These calculated values have been blurred a little, so none is exact.

For Ga0.0625In0.9375As/Ga0.625Al0.375Sb, coherently strained to (001)-oriented Al0.8125Ga0.1875Sb, we find the approximate HSE06 + spin-orbit coupling band offset VBM(In0.9375Ga0.0625As) − VBM(Al0.375Ga0.625Sb) to be about -0.23 eV.
The predicted band offset VBM(In0.5625Al0.25Ga0.1875As) − VBM(InP) for In0.5625Al0.25Ga0.1875As/InP, coherently strained to (001)-oriented InP, using approximate HSE06 + spin-orbit coupling, is 0.3 eV.
System: Al0.4375Ga0.5625P0.3125Sb0.6875/MgSe, coherently strained to (110)-oriented InP; functional: approximate HSE06 + spin-orbit coupling; band offset VBM(Al0.4375Ga0.5625P0.3125Sb0.6875) − VBM(MgSe): 2.39 eV.
The band offset VBM(YScO3) − VBM(AgTaO3) that approximate dielectric-dependent hybrid + spin-orbit coupling assigns to YScO3/AgTaO3, coherently strained to (001)-oriented SrTiO3 is about -0.81 eV.
In the approximate HSE06 + spin-orbit coupling description of GaAs/In0.1875Ga0.8125As on GaAs(001), the band offset VBM(GaAs) − VBM(In0.1875Ga0.8125As) is -0.10 eV.
Based on approximate dielectric-dependent hybrid + spin-orbit coupling, the band offset VBM(β-Al0.75Ga1.25O3) − VBM(β-Al0.75In0.25GaO3) for β-Ga1.25Al0.75O3/β-In0.25Al0.75GaO3, coherently strained to (010)-oriented β-Al0.75Ga1.25O3 (remark: this method failed a lab check: barrier for holes) is estimated at 0.06 eV.
Method: approximate HSE06 + spin-orbit coupling; property: band offset VBM(In0.6875Ga0.3125Sb) − VBM(In0.9375Ga0.0625Sb); structure: In0.6875Ga0.3125Sb/In0.9375Ga0.0625Sb on In0.9375Ga0.0625Sb(001) (remark: a layer has next to no gap); value: 0.10 eV.
Question: For Ga0.1875Al0.8125Sb/In0.6875Ga0.3125As0.5625Sb0.4375, coherently strained to (110)-oriented GaSb, what is the band offset VBM(Al0.8125Ga0.1875Sb) − VBM(In0.6875Ga0.3125As0.5625Sb0.4375) in approximate HSE06 + spin-orbit coupling? Answer: -0.1 eV.
Method: approximate HSE06 + spin-orbit coupling; property: band offset VBM(AlAs0.6875Sb0.3125) − VBM(GaAs0.625Sb0.375); structure: AlSb0.3125As0.6875/GaSb0.375As0.625, coherently strained to (001)-oriented GaAs0.625Sb0.375; value: about -0.60 eV.
Next is GaAs/In0.625Al0.25Ga0.125As0.1875P0.8125, coherently strained to (001)-oriented GaAs, where approximate HSE06 + spin-orbit coupling puts the band offset VBM(GaAs) − VBM(In0.625Al0.25Ga0.125As0.1875P0.8125) at about 0.38 eV.
Modelling AlN/GaN on Al0.6875Ga0.3125N(0001) (remark: this method failed a lab check: barrier for holes) with approximate HSE06 + spin-orbit coupling, one finds that the band offset VBM(AlN) − VBM(GaN) is -0.92 eV.
Applied to Ga0.4375In0.5625P/Ga0.4375Al0.5625As, coherently strained to (001)-oriented AlP0.625Sb0.375, approximate HSE06 + spin-orbit coupling gives the band offset VBM(In0.5625Ga0.4375P) − VBM(Al0.5625Ga0.4375As) as -0.5 eV.
The approximate dielectric-dependent hybrid + spin-orbit coupling value of the band offset VBM(Sr0.5Pb0.5TiO3) − VBM(NaNbO3) for Sr0.5Pb0.5TiO3/NaNbO3 on SrTiO3(001) is about 1.15 eV.
The approximate HSE06 + spin-orbit coupling data give the band offset VBM(GaAs) − VBM(Al0.75Ga0.25As) for GaAs/Al0.75Ga0.25As on GaAs(110) as 0.36 eV.
